formula & symmetry & theory & hole effective mass [mₑ] \\
\hline
triclinic Ni$_{5}$In$_{4}$Sc$_{2}$O$_{13}$ & P1 & ML-r2SCAN+U & 5.7 \\